Surrogate-model predictions

Q: What does ML-estimated r2SCAN+rVV10 give for Ruddlesden-Popper Ca3Ti2O7 (110) covered by α-CdP2 (100)?
A: The work of separation is 0.82 J/m^2.

Task: estimate the ML-estimated r2SCAN+rVV10 result for hcp Os (10-10) covered by hexagonal ScTe (10-10).
Answer: work of separation 2.11 J/m^2

Q: What does ML-estimated r2SCAN+rVV10 give for rock salt-type VN (110) covered by Ni (001) (remark: this method has passed no lab check, and failed one on pairs that react)?
A: The work of separation is 4.34 J/m^2.

Q: What does ML-estimated r2SCAN+rVV10 give for fcc Th (111) covered by hexagonal LiPd (10-11)?
A: The work of separation is 2.38 J/m^2.